Estimated by a model fitted to DFT

tetragonal CdGeAs$_2$(110) grown on tetragonal TlInTe$_2$(110) by ML-r²SCAN+rVV10 -> work of separation (WoS) 0.9 J m⁻²